Formula  Symmetry  System  Method  Remark  Formation energy with Fermi level in mid gap [eV]
rhombohedral HgInPS  R3m, #160  hydrogen at an interstitial site, optimal growth conditions for forming the defect  ML-r2SCAN+rVV10 with HSE06 band edges  further charges may be stable  0.85
monoclinic NaLiPaSe3  P21/m, #11  magnesium substitutional on sodium, optimal growth conditions for forming the defect  ML-r2SCAN+rVV10 with HSE06 band edges  further charges may be stable  0.47